Crystal & Space group & Functional & ε(0) \\
\hline
PrGeF$_5$ & P1 & ML-r2SCAN & 10.4 \\
Sr$_3$GeSe$_5$ & P4/ncc & ML-r2SCAN & 13.6 \\
WTeO$_6$ & R$\bar{3}$ & ML-HSE06 & 42.9 \\
Zr9LaO20 & Cc & ML-r²SCAN+U and HSE06 & 26.3 \\
W$_{16}$Zr$_8$O$_{63}$Se & R3 & ML-r²SCAN and HSE06 & 9.4 \\
Gd3Dy6Mn2NiO15 & I-4m2 & ML-r²SCAN+U and HSE06 & 19.0 \\
OsCd$_9$Br$_{18}$Cl$_2$ & P$\bar{1}$ & ML-r²SCAN and r²SCAN+rVV10 & 8.1 \\
CsV$_3$O$_{12}$Se$_2$ & P2$_1$ & ML-r2SCAN & 11.9 \\
Ho4Ta2O11 & P-1 & ML-HSE06 & 20.0 \\
P$_2$MgO$_4$ & I4$_1$/a & ML-r2SCAN & 6.29 \\
CdBaOTe & P6$_3$mc & ML-r²SCAN, with HSE06's ε∞ & 11.5 \\
ZnFr$_3$H$_5$ & I4/mcm & ML-r2SCAN & 9.9 \\
MoScMgNaO$_6$ & P2 & ML-r²SCANh & 16.5 \\
NaSb3O8 & P21/c & ML-r2SCAN & 11.2 \\
VRbCl$_3$ & P6$_3$/mmc & ML-r²SCAN+U+rVV10 and HSE06 & 6.7 \\
Pt$_3$FeO$_6$ & Cmmm & ML-r²SCAN+U and PBEsol+U & 17.2 \\